formula, theory, remark, formation energy [eV/atom]
a-Ge₄₄Ag₁₅Te₂₅Se₁₆, ML-r²SCAN+rVV10, a learned potential made the glass, 0.04
amorphous Si59La26Co15 oxynitride with 60% N, ML-r²SCAN+rVV10, a learned potential made the glass, -1.95
a-Mg₅₀S₂₉Te₂₁, ML-r²SCAN+rVV10, a learned potential made the glass, -1.14
amorphous 57.3Nb₂O₅-19.1Ga₂O₃-18.2ZnO-5.5In₂O₃ (mol%), ML-r²SCAN+rVV10, a learned potential made the glass, -2.57
a-Ge₉Se₈₃Te₈, ML-r²SCAN+rVV10, a learned potential made the glass, 0.02
Ni₆₉Fe₂₂B₉ amorphous alloy, ML-r²SCAN, a learned potential made the glass, 0.03
amorphous 44.2HfO₂-16.3Lu₂O₃-20.9SiO₂-18.6MgO (mol%), ML-r²SCAN+rVV10, a learned potential made the glass, -3.50
amorphous Sb91Zr9 oxide, ML-r²SCAN+rVV10, a learned potential made the glass, -1.60
amorphous W39B52Si9, ML-r²SCAN, a learned potential made the glass, 0.05
amorphous Ti73Si27 oxide, ML-r²SCAN+rVV10, a learned potential made the glass, -3.18
amorphous Sn49W19In18Bi14 oxide, ML-r²SCAN+rVV10, a learned potential made the glass, -1.85
a-C₃₉N₁₆H₂₉Si₁₆ (ρ = 2.001 g/cm³), ML-r²SCAN+rVV10, a learned potential made the glass, -0.10
amorphous 63.7SnO₂-27.4In₂O₃-8.9ZrO₂ (mol%), ML-r²SCAN+rVV10, a learned potential made the glass, -1.91
a-Al₀.₅₂Ta₀.₂₉Si₀.₁₉O₀.₇₅₄N₀.₇₅₄, ML-r²SCAN+rVV10, a learned potential made the glass, -2.14
amorphous As21Zr33Sb21Se25, ML-r²SCAN+rVV10, a learned potential made the glass, -0.73
amorphous 51.2Al₂O₃-37.4SiO₂-11.4Bi₂O₃ (mol%), ML-r²SCAN+rVV10, a learned potential made the glass, -2.90
a-Si₇₅H₁₁N₁₄ (ρ = 2.174 g/cm³), ML-r²SCAN+rVV10, a learned potential made the glass, -0.01
amorphous Sn49Al28Pb23 oxide, ML-r²SCAN+rVV10, a learned potential made the glass, -2.11
a-Si₅₀Te₂₇S₂₃, ML-r²SCAN+rVV10, a learned potential made the glass, -0.13
amorphous As7Te87S6, ML-r²SCAN+rVV10, a learned potential made the glass, 0.13
a-Zn₄₇In₁₉Te₃₄, ML-r²SCAN+rVV10, a learned potential made the glass, -0.24
amorphous B57Mg31Mo12 oxynitride with 18% N, ML-r²SCAN+rVV10, a learned potential made the glass, -2.33
Fe₄₉B₂₅Co₂₂Zr₄ amorphous alloy, ML-r²SCAN, a learned potential made the glass, -0.03
amorphous 89TiO₂-8ZrO₂-3SiO₂ (mol%), ML-r²SCAN+rVV10, a learned potential made the glass, -3.31